Estimates, from a fitted model

Columns: ML-estimated room-temperature thermal conductivity [W/(cm K)]; ML-estimated formation enthalpy [eV/atom]; ML-estimated bulk modulus [GPa]; ML-estimated volume per atom V₀ [Å³]; ML-estimated Debye temperature θ_D [K]
GaFeTe₂ [P2₁/c, No. 14]: 0.0375, -0.32, 32.6, 25.9, 190
ZnSnP₁.₇As₀.₃: 0.0350, -0.30, 69, 22.9, 340
KAs₁₅: 0.0204, -0.06, 25.8, 25.2, 210
La₆Tl₂WS₁₃: 0.0079, -1.85, 54, 24.8, 240
BaCd₀.₉Zn₀.₁Sb₂: 0.0084, -0.69, 39.4, 31.8, 190
Na8HfS6: 0.0176, -1.45, 32.7, 22.3, 310
K₃Ta₆Fe₃Sb₆P₂: 0.0409, -0.42, 62, 22.3, 220
Ho₆MnS₂ [P-62m, No. 189]: 0.0157, -0.99, 70, 23.9, 220
K₂PtP₂: 0.0161, -0.63, 27.6, 26.2, 210
CdNb₀.₄₅₃₅Ru₁.₃₆₀₅Ni₀.₀₅₆As₂: 0.0342, -0.35, 133, 17.29, 300
K3Bi2Br9: 0.00331, -1.29, 13.8, 35.9, 130
Si₀.₈Sn₀.₂ [Fd-3m, No. 227]: 0.322, 0.02, 82, 22.5, 450
NaBiSeO: 0.0092, -1.11, 49.1, 20.6, 210
Cs₂GeI₆ [P4/mnc, No. 128]: 0.00426, -0.97, 11.5, 42.8, 100
Tb2CrAsS6F3: 0.0115, -1.91, 48.0, 19.85, 270
Ca5In4Bi5: 0.108, -0.61, 36.7, 30.0, 160
NbTl₃Se₄: 0.00347, -0.58, 24.0, 30.1, 120
LiY₀.₆₄Lu₀.₃₆F₄: 0.0429, -4.05, 84, 11.82, 400
BaGd₃NbO₈: 0.0104, -3.53, 126, 14.46, 390
Te₂₃O₆: 0.0128, -0.33, 23.0, 28.1, 160
La₃In₂FeO₉: 0.0317, -2.82, 163, 13.29, 420
ScTl₉O₆: 0.0096, -1.10, 27.6, 21.0, 140
Ba3FeSe5: 0.0073, -1.66, 37.8, 30.2, 200
Pt3Bi4O12: 0.0433, -0.99, 159, 13.04, 330